Compound & Space group & System & Functional & Result \\
\hline
monoclinic Co1 Ga9 O21 V4 & C2/m, no. 12 & - & ML-r2SCAN & directionally averaged lattice thermal conductivity κl at room temperature for a monoisotopic composition (Peierls–Boltzmann equation, r2SCAN) 14.5 W/(m K) \\
hexagonal Hf2 K1 N3 & P63/mmc, no. 194 & 300 K & ML-r2SCAN & lattice contribution to thermal conductivity in the isotopically pure limit 14.4 W/(m K) \\